Estimates, from a fitted model

# ML-estimated band gap [electronvolts]; ML-estimated θ_D [kelvin]; ML-estimated volume per atom [Å³]
La2Hg0.96Mg0.04S4: 2.28 230 24
Cu2Zn0.1Cd0.9SnS4: 1.39 270 21
Cs6Zr3In6PbS19: 2.33 190 29
Hg0.87Zn0.13Te: 0.14 140 33
MgO0.96S0.04 [Fm-3m, no. 225]: 7.27 910 9.6
NaCeSe2: 2.19 230 28
LaMg3P3: 1.12 400 23
Ba2EuSb2: 0.88 170 41
KCoP5H16O22: 4.50 410 10.1
KAs5O8: 3.81 260 16.4
Cs1.9K0.1MgSn3Se8: 1.94 150 33
Zr3Tl2OCl12: 3.93 160 27
Cu2.99Cd0.01B2O6: 2.61 420 10.3
AlSb2S4I [C2/m]: 1.89 200 26
Na2ZnGeSe4: 2.38 210 24
Zn0.69Mn0.31Ga2Se4: 2.41 250 24